rhombohedral Ga3PO7(11-20) on a tetragonal FeF2(001) substrate / ML-r2SCAN+rVV10 (remark: this method failed a lab check) / ideal work of separation: 1.62 J/m2